Approximate values: calculated results with some random noise added.

The E$_{bind}$ of the vacancy-impurity complex (attractive if > 0) for W migration by the vacancy mechanism in Nb (Im-3m, bcc, on Nb's site, paired with a vacancy of Nb), according to approximate r2SCAN, is about 0.08 eV.
For migration of the Ni$_{Mo}$–V$_{Mo}$ pair in bcc molybdenum, we find the approximate r2SCAN E$_{bind}$ of the vacancy-impurity complex (attractive if > 0) to be about 0.14 eV.
The short answer is that the approximate r2SCAN E$_{bind}$ of the vacancy-impurity complex (attractive if > 0) for Re migration by the vacancy mechanism in Rh (Fm-3m, fcc, on Rh's site, paired with a vacancy of Rh) is about -0.1 eV.
Note that the approximate r2SCAN E$_{bind}$ of the vacancy-impurity complex (attractive if > 0) for migration of the Pd$_{Ru}$–V$_{Ru}$ pair in hcp ruthenium is 0.32 eV.
Note that the approximate r2SCAN E$_{bind}$ of the vacancy-impurity complex (attractive if > 0) for vacancy-mediated vanadium diffusion on the Nb sublattice in bcc niobium is 0.13 eV.
The approximate r2SCAN data give the E$_{bind}$ of the vacancy-impurity complex (attractive if > 0) for migration of the In$_{Au}$–V$_{Au}$ pair in fcc gold as about 0.14 eV.
For the E$_{bind}$ of the vacancy-impurity complex (attractive if > 0) of Co migration by the vacancy mechanism in Ni (Fm-3m, fcc, on Ni's site, paired with a vacancy of Ni), approximate r2SCAN yields 0.06 eV.
Going by approximate r2SCAN, the E$_{bind}$ of the vacancy-impurity complex (attractive if > 0) for Re migration by the vacancy mechanism in Ti (P63/mmc, hcp, on Ti's site, paired with a vacancy of Ti) should be 0.21 eV.
For Pt migration by the vacancy mechanism in Au (Fm-3m, fcc, on Au's site, paired with a vacancy of Au), approximate r2SCAN gives the E$_{bind}$ of the vacancy-impurity complex (attractive if > 0) as about -0.05 eV.
Within the approximate r2SCAN approximation, the E$_{bind}$ of the vacancy-impurity complex (attractive if > 0) for migration of the Ti$_{Nb}$–V$_{Nb}$ pair in bcc niobium takes the value about 0.15 eV.
Within approximate r2SCAN, the E$_{bind}$ of the vacancy-impurity complex (attractive if > 0) for migration of the Ru$_{Nb}$–V$_{Nb}$ pair in bcc niobium comes to 0.21 eV.
The value we adopt for the approximate r2SCAN E$_{bind}$ of the vacancy-impurity complex (attractive if > 0) of In migration by the vacancy mechanism in Ni (Fm-3m, fcc, on Ni's site, paired with a vacancy of Ni) is about 0.4 eV.
System: migration of the Mn$_{Rh}$–V$_{Rh}$ pair in fcc rhodium; functional: approximate r2SCAN; E$_{bind}$ of the vacancy-impurity complex (attractive if > 0): 0.01 eV.
What does approximate r2SCAN give for the E$_{bind}$ of the vacancy-impurity complex (attractive if > 0) of migration of the Au$_{Ni}$–V$_{Ni}$ pair in fcc nickel? about 0.3 eV.
The predicted E$_{bind}$ of the vacancy-impurity complex (attractive if > 0) for vacancy-mediated vanadium diffusion on the Cu sublattice in fcc copper, using approximate r2SCAN, is about -0.01 eV.
Note on migration of the Ag$_{Al}$–V$_{Al}$ pair in fcc aluminum: E$_{bind}$ of the vacancy-impurity complex (attractive if > 0) with approximate r2SCAN is 0.1 eV.
For a system consisting of migration of the Ag$_{W}$–V$_{W}$ pair in bcc tungsten, the approximate r2SCAN E$_{bind}$ of the vacancy-impurity complex (attractive if > 0) is 0.56 eV.
In the case of Ru migration by the vacancy mechanism in Ni (Fm-3m, fcc, on Ni's site, paired with a vacancy of Ni), the E$_{bind}$ of the vacancy-impurity complex (attractive if > 0) from approximate r2SCAN is about 0.07 eV.
